Estimates from a network trained on simulations (not simulated directly):

| crystal | symmetry | system | method | surface energy [J/m²] |
|---|---|---|---|---|
| rhombohedral Cs3Cu3As2 | R-3m | (0001) surface | ML-r2SCAN+rVV10 | 0.3 |
| tetragonal CeNi12 | I4/mmm | (001) surface | ML-DFT-r2SCAN | 2.1 |
| tetragonal ThPd3Rh4 | P4mm | (001) surface | ML-DFT-r2SCAN | 1.7 |
| GaRe2Sc | Fm-3m | (210) surface | ML-DFT-r2SCAN | 1.4 |
| trigonal LiNb2Ru3 | P-3m1 | (10-10) surface | ML-DFT-r2SCAN | 2.5 |
| hexagonal Y2Zn2Si2Pd3Ru3 | P6/mmm | (20-21) surface | ML-DFT-r2SCAN | 1.7 |
| Ac32N31S | Pm-3m | (100) surface | ML-DFT-r2SCAN | 0.6 |
| tetragonal RuV3 | I4/mmm | (112) surface | ML-DFT-r2SCAN | 3.2 |